Machine-learning estimates for known or invented materials

compound  symmetry  method  ρ_0 × λ [×10⁻¹⁶ Ω m²]
NiRu2Sc3  P-3m1  ML-DFT (r2SCAN)  14
V2AlNb2BeZr2  Ibam  ML-DFT (r2SCAN)  22
Ba2RhAg3In4  P-4m2  ML-DFT (r2SCAN)  17
Ga4YCa2Sb3  P-4m2  ML-DFT (r2SCAN)  29
PdCu2Co3Ca2  P-4  ML-DFT (r2SCAN)  22
AuNiTe2  P-1  ML-DFT (r2SCAN)  22
IrPd9Cu2  P4/mmm  ML-DFT (r2SCAN)  10
CoPd12Ir3  P4/mmm  ML-DFT (r2SCAN)  10